ML estimates for known or invented materials (not calculations):

We ran ML-r2SCAN+rVV10 with HSE06 band edges on Sn on As's site in InAsS4 (I-4) (remark: further charges may be stable) and found that its charge-state transition level (0/1-) referenced to the VBM is 0.9 eV. When Ga vacancy in Ga2CuAg3GeSe6 (P1) is calculated with ML-r2SCAN+rVV10 with HSE06 band edges (remark: further charges may be stable), the charge-state transition level (0/1-) referenced to the VBM is 0.1 eV. When a La vacancy in monoclinic La₂Mn₂SiO₉ (C2/m, #12) is calculated with ML-DD-RSH-CAM (remark: further charges may be stable), the charge-state transition level (0/1-) referenced to the VBM is 1.9 eV. We ran ML-DD-RSH-CAM on a Br vacancy in monoclinic Na₃Sb₂Br₉ (P2₁/c, #14) (remark: further charges may be stable) and found that its charge-state transition level (0/1-) referenced to the VBM is 2.9 eV. When Si at the Ga position in hexagonal GaSb (P6₃mc, #186) is calculated with ML-DD-RSH-CAM (remark: further charges may be stable), the charge-state transition level (0/1-) referenced to the VBM is 1.0 eV. We ran ML-r2SCAN with HSE06 band edges on Bi at the O position in trigonal AgCrMo₂O₈ (P3̄m1, #164) (remark: further charges may be stable) and found that its charge-state transition level (0/1-) referenced to the VBM is 2.7 eV. We ran ML-DFT-HSE06 on a Ge vacancy in orthorhombic Ca₅GeP₂ (Pnma, #62) (remark: further charges may be stable) and found that its charge-state transition level (0/1-) referenced to the VBM is 1.1 eV. When Si at the N position in hexagonal GaN (P6₃mc, #186) is calculated with ML-r2SCAN with HSE06 band edges (remark: further charges may be stable), the charge-state transition level (0/1-) referenced to the VBM is 1.8 eV. When a N self-interstitial in orthorhombic BeGeN₂ (Pna2₁, #33) is calculated with ML-r2SCAN with HSE06 band edges (remark: further charges may be stable), the charge-state transition level (0/1-) referenced to the VBM is 2.9 eV. We ran ML-DFT-HSE06 on Cl at the O position in monoclinic SrWO₄ (P2/c, #13) (remark: further charges may be stable) and found that its charge-state transition level (0/1-) referenced to the VBM is 4.7 eV. We ran ML-r2SCAN+rVV10 with HSE06 band edges on Cs on Ba's site in BaCuScTe2Se (Cmcm) (remark: further charges may be stable) and found that its charge-state transition level (0/1-) referenced to the VBM is 0.0 eV. When Nb at the Ti position in orthorhombic Ca₂TiO₄ (Pnma, #62) is calculated with ML-r2SCAN with HSE06 band edges (remark: further charges may be stable), the charge-state transition level (0/1-) referenced to the VBM is 5.7 eV. We ran ML-DFT-HSE06 on Bi at the Te position in hexagonal BaGeTeO₆ (P6̄c2, #188) (remark: further charges may be stable) and found that its charge-state transition level (0/1-) referenced to the VBM is 1.6 eV. When Al at the Si position in orthorhombic RaCdSiS₄ (Ama2, #40) is calculated with ML-r2SCAN+rVV10 with HSE06 band edges (remark: further charges may be stable), the charge-state transition level (0/1-) referenced to the VBM is 0.9 eV. We ran ML-DFT-HSE06 on N at the O position in monoclinic Ca₂SiO₄ (P2₁/c, #14) (remark: further charges may be stable) and found that its charge-state transition level (0/1-) referenced to the VBM is 2.6 eV. We ran ML-DFT-HSE06 on S at the O position in trigonal Pb₂(BO₃)Br (P321, #150) (remark: further charges may be stable) and found that its charge-state transition level (0/1-) referenced to the VBM is 4.0 eV. When Ge vacancy in Co2GeS4 (I-4) is calculated with ML-DD-RSH-CAM (remark: further charges may be stable), the charge-state transition level (0/1-) referenced to the VBM is 1.6 eV. When Mo on Tc's site in KTcO4 (I41/a) is calculated with ML-r2SCAN with HSE06 band edges (remark: further charges may be stable), the charge-state transition level (0/1-) referenced to the VBM is 2.5 eV. When F at the Te position in tetragonal BaTe₃ (P4̄2₁m, #113) is calculated with ML-r2SCAN+rVV10 with HSE06 band edges (remark: further charges may be stable), the charge-state transition level (0/1-) referenced to the VBM is 0.6 eV. When O at the P position in orthorhombic MgSnAsP (I2₁2₁2₁, #24) is calculated with ML-r2SCAN+rVV10 with HSE06 band edges (remark: further charges may be stable), the charge-state transition level (0/1-) referenced to the VBM is 0.9 eV. When Na at the Sr position in monoclinic SrSiO₃ (P2₁/c, #14) is calculated with ML-DFT-HSE06 (remark: further charges may be stable), the charge-state transition level (0/1-) referenced to the VBM is 0.9 eV. When Be vacancy in BeGeAs2 (I-42d) is calculated with ML-r2SCAN with HSE06 band edges (remark: further charges may be stable), the charge-state transition level (0/1-) referenced to the VBM is 0.2 eV. We ran ML-r2SCAN+rVV10 with HSE06 band edges on Ir on Sn's site in La3CuSnSe7 (P63) (remark: further charges may be stable) and found that its charge-state transition level (0/1-) referenced to the VBM is 0.8 eV. When As on Te's site in Bi3SbTe6 (R-3m) is calculated with ML-DFT-HSE06 (remark: further charges may be stable), the charge-state transition level (0/1-) referenced to the VBM is 0.0 eV. We ran ML-DFT-HSE06 on Li at the Zn position in rhombohedral Zn₅Se₄S (R3m, #160) (remark: further charges may be stable) and found that its charge-state transition level (0/1-) referenced to the VBM is 0.1 eV. When N at the Te position in orthorhombic Cd₃TeS₂ (Fdd2, #43) is calculated with ML-DFT-HSE06 (remark: further charges may be stable), the charge-state transition level (0/1-) referenced to the VBM is 0.1 eV. We ran ML-DFT-HSE06 on a Se vacancy in monoclinic Pb₃Se₄S₂O₁₂ (P2₁/c, #14) (remark: further charges may be stable) and found that its charge-state transition level (0/1-) referenced to the VBM is 2.1 eV. We ran ML-r2SCAN with HSE06 band edges on Fe at the Ti position in monoclinic TiGe₂O₆ (C2/c, #15) (remark: further charges may be stable) and found that its charge-state transition level (0/1-) referenced to the VBM is 2.3 eV. We ran ML-DD-RSH-CAM on N at the S position in tetragonal AgCd₂AlS₄ (I4̄2m, #121) (remark: further charges may be stable) and found that its charge-state transition level (0/1-) referenced to the VBM is 1.3 eV. We ran ML-r2SCAN+rVV10 with HSE06 band edges on a Hg-on-Ge antisite in tetragonal Ag₂HgGeSe₄ (I4̄2m, #121) (remark: further charges may be stable) and found that its charge-state transition level (0/1-) referenced to the VBM is 0.2 eV. We ran ML-r2SCAN with HSE06 band edges on As vacancy in RbTiCdAs2 (C2) (remark: further charges may be stable) and found that its charge-state transition level (0/1-) referenced to the VBM is 0.9 eV. When C at the P position in tetragonal MgCdSi₂P₄ (I4̄, #82) is calculated with ML-DFT-HSE06 (remark: further charges may be stable), the charge-state transition level (0/1-) referenced to the VBM is 0.3 eV.